Machine-learning estimates for materials that may not exist (not simulated directly):

Task: estimate the ML-r²SCAN+rVV10 result for Cs4Rb3NaBr8 in R-3m.
Answer: distance to the next conduction band 0.77 eV

Task: estimate the ML-r²SCAN+rVV10 result for Tl3LaPu2Te6 in No. 12.
Answer: volume 36.0 Å³ per atom